Surrogate-model predictions

InGaZnO4 in P2/m, complex of an extra Cr atom between lattice sites and an extra H atom between lattice sites at nearest-neighbour separation, an ordered alloy | ML-estimated HSE06 | Fermi-level-dependent binding energy at mid-gap -0.39 eV